Machine-learning estimates, not calculations

Calculations on a film of WC-type MoP(10-10) on trigonal Sb$_2$Te(0001) with ML-estimated r²SCAN+rVV10 yield a work of separation of 0.73 J/m².
With ML-estimated r²SCAN+rVV10, we obtain for a film of orthorhombic TiSi(001) on cubic Fe$_4$N(110) a work of separation of 3.46 J/m².
Calculations on a film of CsCl-type HoHg(100) on hexagonal BaAg$_5$(11-21) with ML-estimated r²SCAN+rVV10 yield a work of separation of 2.2 J/m².
With ML-estimated r²SCAN+rVV10, we obtain for a film of hexagonal MoC(10-11) on trigonal Si$_3$N$_4$(10-10) (remark: this method failed a lab check: work of separation) a work of separation of 2.72 J/m².
Calculations on Rh(111) on a B-terminated YB$_2$(0001) substrate with ML-estimated r²SCAN+rVV10 (remark: this method has passed no lab check, and failed one on pairs that react) yield a work of separation of 5.91 J/m².
With ML-estimated r²SCAN+rVV10, we obtain for Fd-3m HfMo2(111) on P-3m1 Ge2As2Te5(0001) (remark: this method failed a lab check: work of separation) a work of separation of 3.33 J/m².
With ML-estimated r²SCAN+rVV10, we obtain for a film of orthorhombic SrRuO$_3$(100) on fcc Pt(110) a work of separation of 2.8 J/m².
With ML-estimated r²SCAN+rVV10, we obtain for C2/c PrNbO4(22-1) on Fm-3m CaF2(111) a work of separation of 1.32 J/m².
Calculations on a film of hexagonal Ru(10-10) on kagome CoSn(0001) with ML-estimated r²SCAN+rVV10 yield a work of separation of 4.63 J/m².
Calculations on K2PtCl4 (001) with a TiP2S6 (110) overlayer with ML-estimated r²SCAN+rVV10 yield a work of separation of 0.2 J/m².
Calculations on a film of hexagonal WB$_2$(0001) on hexagonal TiB$_2$(10-11) with ML-estimated r²SCAN+rVV10 yield a work of separation of 5.17 J/m².
With ML-estimated r²SCAN+rVV10, we obtain for a film of tetragonal Sn(101) on orthorhombic BaPdS$_2$(010) (remark: this method failed a lab check: work of separation) a work of separation of 0.76 J/m².
Calculations on a film of hexagonal Ru(0001) on monoclinic Nb$_6$C$_5$(021) with ML-estimated r²SCAN+rVV10 yield a work of separation of 4.13 J/m².
Calculations on a film of cubic SrHg(100) on tetragonal InGaAs$_2$(001) [zincblende (100)] with ML-estimated r²SCAN+rVV10 (remark: this method failed a lab check: work of separation) yield a work of separation of 1.81 J/m².
With ML-estimated r²SCAN+rVV10, we obtain for a film of tetragonal CuAl$_2$(101) on body-centered tetragonal In(101) a work of separation of 1.42 J/m².
Calculations on a film of orthorhombic Co$_2$Si(001) on orthorhombic HfSi$_2$(010) with ML-estimated r²SCAN+rVV10 yield a work of separation of 4.74 J/m².
With ML-estimated r²SCAN+rVV10, we obtain for a film of cubic BaSnO$_3$(100) on orthorhombic BaZnF$_4$(010) a work of separation of 1.02 J/m².
Calculations on a film of double perovskite Ca$_3$WO$_6$(10-1) on tetragonal Pb$_2$ZrTiO$_6$(100) [perovskite (110)] with ML-estimated r²SCAN+rVV10 yield a work of separation of 2.54 J/m².
Calculations on a film of rhombohedral ZnSnF$_6$(01-12) on orthorhombic YF$_3$(010) with ML-estimated r²SCAN+rVV10 yield a work of separation of 0.59 J/m².
Calculations on Zn(0001) on SrO(110) (rock salt structure) with ML-estimated r²SCAN+rVV10 (remark: this method failed a lab check: a work of adhesion's change between two substrates) yield a work of separation of 1.23 J/m².
With ML-estimated r²SCAN+rVV10, we obtain for a film of tetragonal CuAl$_2$(110) on cubic PbSe(110) (remark: this method failed a lab check: work of separation) a work of separation of 0.96 J/m².
Calculations on a film of monoclinic TiO(20-1) on tetragonal TiAl$_3$(001) with ML-estimated r²SCAN+rVV10 yield a work of separation of 2.45 J/m².
With ML-estimated r²SCAN+rVV10, we obtain for a film of tetragonal Rb$_2$CaH$_4$(001) on cubic InSb(110) a work of separation of 0.2 J/m².
With ML-estimated r²SCAN+rVV10, we obtain for CuPd(110) on a TaSi$_2$(10−11) substrate (remark: this method has passed no lab check, and failed one on pairs that react) a work of separation of 3.95 J/m².
With ML-estimated r²SCAN+rVV10, we obtain for Cr(110) on a Mo$_5$Si$_3$(101) substrate (remark: this method has passed no lab check, and failed one on pairs that react) a work of separation of 4.08 J/m².
Calculations on a film of fcc Au(100) on β-W(111) with ML-estimated r²SCAN+rVV10 yield a work of separation of 4.31 J/m².
Calculations on a film of L12 ScRh$_3$(100) on tetragonal TmOI(001) with ML-estimated r²SCAN+rVV10 (remark: this method failed a lab check: work of separation) yield a work of separation of 1.18 J/m².
Calculations on a film of perovskite KMgH$_3$(100) on cubic GaAs(100) with ML-estimated r²SCAN+rVV10 yield a work of separation of 0.97 J/m².
With ML-estimated r²SCAN+rVV10, we obtain for a film of tetragonal FePd(101) on Heusler Co$_2$FeGa(100) a work of separation of 3.66 J/m².
With ML-estimated r²SCAN+rVV10, we obtain for Fm-3m ZrC(100) on Fd-3m Ge(110) (remark: this method failed a lab check: work of separation) a work of separation of 2 J/m².
With ML-estimated r²SCAN+rVV10, we obtain for a film of rhombohedral Sb(0001) on cementite-type Cr$_3$C(010) a work of separation of 2.96 J/m².
With ML-estimated r²SCAN+rVV10, we obtain for a film of marcasite-type NiSb$_2$(010) on rhombohedral LaAlO$_3$(10-14) (remark: this method failed a lab check: work of separation) a work of separation of 0.86 J/m².